Values estimated by a neural network for materials that may not exist (not simulated directly).

Within ML-r2SCAN+rVV10 and HSE06, Cs2VP2Se6 (space group P21/c, no. 14) is found to have an optical permittivity ε_opt of 4.86.
Zn2Al2Te5 (space group P63mc, no. 186) was studied in ML-r²SCAN, where its ε∞ (r2SCAN) equals 8.2.
Within ML-r²SCAN, TiSO4 (space group Pna21, no. 33) is found to have an ε∞ (r2SCAN) of 4.66.
ZnP2F12 (space group P-1, no. 2) was studied in ML-HSE06, where its optical permittivity ε_opt equals 1.94.
Ag4BiP8S24Cl3 (space group P3, no. 143) was studied in ML-r²SCAN, where its ε∞ (r2SCAN) equals 5.37.
BaCa2PtO5 (space group Immm, no. 71) was studied in ML-HSE06, where its optical permittivity ε_opt equals 4.55.
Within ML-HSE06, on the structure from r2SCAN+rVV10, K3La2YSe6 (space group C2/m) is found to have a high-frequency dielectric constant (HSE06) of 4.83.
Al8Ga7BiC8O8 (space group P-1, no. 2) was studied in ML-HSE06, where its optical permittivity ε_opt equals 5.33.
MgZn15Si8O40 (space group P1) was studied in ML-r²SCAN, where its ε∞ (r2SCAN) equals 2.79.
Ag2Cd3Ga2S2Cl6 (space group P-1, no. 2) was studied in ML-HSEsol, where its optical permittivity ε_opt equals 4.04.
Within ML-r²SCAN, ScIn(BO3)2 (space group R-3, no. 148) is found to have an optical permittivity ε_opt of 3.53.
BaP4Te2 (space group Pnma, no. 62) was studied in ML-r²SCAN, where its optical permittivity ε_opt equals 9.7.
Within ML-r2SCAN and r2SCAN+rVV10, K6Na4Li5In5P10 (space group C2, no. 5) is found to have an optical permittivity ε_opt of 6.48.
Within ML-r2SCANh, Mg8Hg4CdZn3S16 (space group I-4m2, no. 119) is found to have an optical permittivity ε_opt of 4.80.
Na2Si3O7 (space group Pnnm, no. 58) was studied in ML-HSE06, where its optical permittivity ε_opt equals 2.28.
Within ML-HSE06, Sr4In2O7 (space group Cmcm, no. 63) is found to have an optical permittivity ε_opt of 3.58.
Within ML-r2SCAN+U and HSE06, Ra2VWO6 (space group C2/m) is found to have an optical permittivity ε_opt of 6.04.
Ba3SrCr2Pd2O12 (space group P-3m1, no. 164) was studied in ML-HSE06, where its optical permittivity ε_opt equals 5.70.
Ba3Sc2O5Te (space group P4/mmm, no. 123) was studied in ML-r²SCAN, where its ε∞ (r2SCAN) equals 4.90.
(CO2)8(PClF5)(PF6)7 (space group Amm2, no. 38) was studied in ML-r²SCAN, where its ε∞ (r2SCAN) equals 1.92.
Within ML-r²SCAN, RbSmTe2 (space group R-3m, no. 166) is found to have an ε∞ (r2SCAN) of 5.85.
C12H14Br2N2Zn (space group C2/c) was studied in ML-r2SCAN+rVV10 and HSE06, where its optical permittivity ε_opt equals 2.94.
monoclinic Sm2MoO6 was studied in ML-r²SCAN, where its ε∞ (r2SCAN) equals 4.47.
Cs2TlRuF6 (space group Fm-3m, no. 225) was studied in ML-r2SCAN and HSE06, where its optical permittivity ε_opt equals 2.61.
Within ML-HSE06, Mn7H22C7O4 (space group Pmma, no. 51) is found to have an optical permittivity ε_opt of 3.09.
Within ML-HSE06, TaSn3P7O24 (space group C2) is found to have an optical permittivity ε_opt of 2.94.
K2MnSi4O10 (space group P-6m2) was studied in ML-r2SCAN+U and HSE06, where its optical permittivity ε_opt equals 2.39.
Within ML-r²SCAN, Na3V3Ga4Se12 (space group P-43m, no. 215) is found to have an ε∞ (r2SCAN) of 6.16.
Within ML-r²SCAN, RbKCdH4 (space group Cmcm, no. 63) is found to have an ε∞ (r2SCAN) of 2.94.
Within ML-r²SCAN, ScSnO2As (space group Pnma, no. 62) is found to have an ε∞ (r2SCAN) of 9.7.
SrSeO4 (space group Pnma, no. 62) was studied in ML-HSE06, where its optical permittivity ε_opt equals 2.76.
KCd4V3O12 (space group P-1) was studied in ML-r²SCAN, where its ε∞ (r2SCAN) equals 3.91.